Estimated by a model fitted to DFT

1. 4H-SiC, Au occupying one C site next to the Be-on-C substitution: ML-HSE06 (remark: shallow levels aren't counted) energy of the +1/0 transition below the conduction band bottom 2.14 eV